# A fitted model's guesses for possibly hypothetical materials (not first-principles results)

[ML-DFT (r2SCAN)] a-ZrO₂/largely disordered AgY interface (remark: a learned potential made the glass; this method failed a lab check): effective gate work function φm,eff = 3.50 eV
[ML-DFT (r2SCAN)] a-SiO₂/Sn₃Ca interface (remark: a learned potential made the glass; this method failed a lab check): effective gate work function φm,eff = 3.37 eV
[ML-DFT (r2SCAN)] a-HfSiO₄/largely disordered Sc₃Hf interface, with 2 interfacial O atoms per nm² (remark: a learned potential made the glass; this method failed a lab check): effective gate work function φm,eff = 3.68 eV
[ML-DFT (r2SCAN)] a-ZrO₂/Si₃Mo interface (remark: a learned potential made the glass; this method failed a lab check): effective gate work function φm,eff = 3.92 eV
[ML-DFT (r2SCAN)] a-ZrO₂/largely disordered Zr₃Ni interface, with 2 interfacial O atoms per nm² (remark: a learned potential made the glass; this method failed a lab check): effective gate work function φm,eff = 3.58 eV
[ML-DFT (r2SCAN)] a-ZrO₂/Ni₃Pt interface, with 7 interfacial O atoms per nm² (remark: a learned potential made the glass; this method failed a lab check): effective gate work function φm,eff = 5.66 eV
[ML-DFT (r2SCAN)] Ti3Sm on amorphous ZrO2 (remark: a learned potential made the glass; this method failed a lab check): effective gate work function φm,eff = 3.61 eV
[ML-DFT (r2SCAN)] a-ZrO₂/crystalline W₃TaC₄ interface (remark: a learned potential made the glass; this method failed a lab check): effective gate work function φm,eff = 4.04 eV
[ML-DFT (r2SCAN)] a-ZrO₂/Sb₃Hf interface, with 4.5 interfacial O atoms per nm² (remark: a learned potential made the glass; this method failed a lab check): effective gate work function φm,eff = 4.20 eV
[ML-DFT (r2SCAN)] SrNb on amorphous ZrO2 (remark: a learned potential made the glass; this method failed a lab check): effective gate work function φm,eff = 3.54 eV
[ML-DFT (r2SCAN)] a-HfO₂/crystalline Ta₃WN₄ interface (remark: a learned potential made the glass; this method failed a lab check): effective gate work function φm,eff = 4.70 eV
[ML-DFT (r2SCAN)] a-SiO₂/Rh₃V interface (remark: a learned potential made the glass; this method failed a lab check): effective gate work function φm,eff = 4.47 eV
[ML-DFT (r2SCAN)] a-ZrO₂/Ag₃Y interface (remark: a learned potential made the glass; this method failed a lab check): effective gate work function φm,eff = 3.64 eV
[ML-DFT (r2SCAN)] a-HfO₂/Zr₃Mo interface (remark: a learned potential made the glass; this method failed a lab check): effective gate work function φm,eff = 3.52 eV
[ML-DFT (r2SCAN)] MoRu on amorphous Al2O3 with 7 O/nm² between them (remark: a learned potential made the glass; this method failed a lab check): effective gate work function φm,eff = 5.25 eV
[ML-DFT (r2SCAN)] a-SiO₂/BaOs interface (remark: a learned potential made the glass; this method failed a lab check): effective gate work function φm,eff = 2.83 eV
[ML-DFT (r2SCAN)] a-HfO₂/crystalline In₃La interface, with 7 interfacial O atoms per nm² (remark: a learned potential made the glass; this method failed a lab check): effective gate work function φm,eff = 4.17 eV
[ML-DFT (r2SCAN)] a-HfO₂/crystalline Hf₃NbC₄ interface, with 7 interfacial O atoms per nm² (remark: a learned potential made the glass; this method failed a lab check): effective gate work function φm,eff = 3.70 eV
[ML-DFT (r2SCAN)] a-HfO₂/crystalline Ag₃Zr interface (remark: a learned potential made the glass; this method failed a lab check): effective gate work function φm,eff = 3.78 eV
[ML-DFT (r2SCAN)] a-HfO₂/crystalline Ir₃Ni interface (remark: a learned potential made the glass; this method failed a lab check): effective gate work function φm,eff = 4.95 eV
[ML-DFT (r2SCAN)] a-Al₂O₃/largely disordered Zr₃Ni interface (remark: a learned potential made the glass; this method failed a lab check): effective gate work function φm,eff = 3.60 eV
[ML-DFT (r2SCAN)] V3Sn on amorphous Al2O3 (remark: a learned potential made the glass; this method failed a lab check): effective gate work function φm,eff = 4.17 eV
[ML-DFT (r2SCAN)] a-HfO₂/crystalline PtTa interface, with 2 interfacial O atoms per nm² (remark: a learned potential made the glass; this method failed a lab check): effective gate work function φm,eff = 4.30 eV
[ML-DFT (r2SCAN)] a-HfO₂/crystalline AuOs interface (remark: a learned potential made the glass; this method failed a lab check): effective gate work function φm,eff = 4.89 eV